crystal	space group	case	theory	remark	result
Cs2NaSc3F12	R-3m	-	ML-r2SCAN	-	estimated band gap E_g 7.11 eV
LaCrTeO6	P-31c	-	ML-r2SCAN+U	-	electron effective mass m* 1.83 m0
Al0.75Ga0.25As0.5625Sb0.4375/In0.3125Ga0.6875As0.8125P0.1875 interface, coherently strained to (001)-oriented CdS0.5625Se0.4375	-	-	ML-HSE06 + spin-orbit coupling	this method failed a lab check	conduction band step from Al0.75Ga0.25As0.5625Sb0.4375 to In0.3125Ga0.6875As0.8125P0.1875 -0.84 eV
ScSbSe3	Pnma	-	ML-G0W0 with spin-orbit coupling	-	estimated band gap E_g 1.75 eV
Sr2ZnWO6	I4/m	-	ML-DD-r2SCANH with spin-orbit coupling	-	estimated band gap E_g 5.35 eV
Ga2S3	Cc	-	ML-r2SCAN+rVV10, without spin-orbit coupling, over all directions	-	electron effective mass m* 0.30 m0
CsRb3K2As2	P3m1	at 300 K	ML-r2SCAN	-	κ_lat without phonon-isotope scattering 0.43 W/(m·K)
Na3Bi2ScS6	C2/m	-	ML-r2SCAN	-	electron effective mass m* 0.80 m0